Machine-learning estimates, not calculations

Crystal & Theory & Remark & Result \\
\hline
Pu2C3-type Y2C3(100)/antifluorite Rh2P(100) stack & surrogate r²SCAN+rVV10 & - & work of separation per unit area 3.62 J m-2 \\
Al(111) on VC(110) (rock salt structure) & surrogate r²SCAN+rVV10 & this method has passed no lab check, and failed one on pairs that react & interface separation energy 3.64 J m-2 \\
C15 YRh2(100)/tetragonal Cr5B3(001) stack & surrogate r²SCAN+rVV10 & - & work of separation per unit area 4.47 J m-2 \\
tetragonal Zr3Te(100)/CsCl-type PrCd(110) stack & surrogate r²SCAN+rVV10 & - & work of separation per unit area 2.12 J m-2 \\
cubic Mg2Sn(110)/1:2 ordered perovskite Ba3MgNb2O9(11-20) stack & surrogate r²SCAN+rVV10 & - & work of separation per unit area 0.97 J m-2 \\
cubic RhSi(100)/tetragonal ScVO4(110) stack & surrogate r²SCAN+rVV10 & this method failed a lab check: work of separation & work of separation per unit area 0.79 J m-2 \\
M-LiTa3O8(010)/rhombohedral GaF3(01-12) stack & surrogate r²SCAN+rVV10 & - & work of separation per unit area 1.14 J m-2 \\
Fm-3m Pt(111) on Fddd Ag2SeO4(111) & surrogate r²SCAN+rVV10 & this method failed a lab check: work of separation & work of separation per unit area 1.25 J m-2 \\
rutile IrO2(100)/cubic AuZn(100) stack & surrogate r²SCAN+rVV10 & - & work of separation per unit area 3.03 J m-2 \\
Fm-3m La(111) on Fm-3m Au(110) & surrogate r²SCAN+rVV10 & - & work of separation per unit area 3.36 J m-2 \\
rhombohedral GaF3(10-14)/cubic Cs2PtCl6(100) stack & surrogate r²SCAN+rVV10 & - & work of separation per unit area 0.33 J m-2 \\
emplectite BiCuS2(001)/tetragonal Bi2O2Se(101) stack & surrogate r²SCAN+rVV10 & - & work of separation per unit area 0.5 J m-2 \\
P63/mmc Hf(10-11) on I4/mcm W5Si3(100) & surrogate r²SCAN+rVV10 & - & work of separation per unit area 3.69 J m-2 \\
Pm-3n Mo3Si(100) on P42/n Zr3Ge(100) & surrogate r²SCAN+rVV10 & - & work of separation per unit area 4.11 J m-2 \\
Rh(001) bonded to C(001) (diamond structure) & surrogate r²SCAN+rVV10 & this method failed its lab check & interface separation energy 4.01 J m-2 \\
R-3 CaSnF6(01-12) on Fd-3m MgRh2O4(111) & surrogate r²SCAN+rVV10 & - & work of separation per unit area 0.9 J m-2 \\